Every entry in this file is a machine-learned estimate of what the listed functional would return, not a calculated or measured result. Some random noise has been added.

The surrogate r2SCAN value of the interface segregation energy (lowest-energy interface site minus semiconductor bulk site) for interstitial Fe at the interface between NbC (rock salt) and Si(001) (remark: an idealized interface) is about -3.34 eV.
For the interfacial segregation energy for interstitial Au at the interface of Ge(111) with an overlayer of Lu3Si5 (remark: an idealized interface), the surrogate r2SCAN value is about -3.1 eV.
Checked the surrogate HSE06 association energy (energy released on pairing, with all species neutral) for a complex of one Au atom in an interstitial position and substitutional As on the S site at nearest-neighbour separation in bulk 2H-MoS2 and got 0.48 eV.
Surrogate r2SCAN puts the energy of segregation (dopant at the optimal interface site minus dopant in the semiconductor) for an extra Hf atom between lattice sites at the boundary between Si(110) and a film of Pd (remark: an idealized interface) at about -2.8 eV.
Our surrogate HSE06 estimate of the pairing energy (isolated neutral defects minus neutral pair, positive if bound) for the Sn_Si substitutional defect adjacent to interstitial Cu in silicon is 0.43 eV.
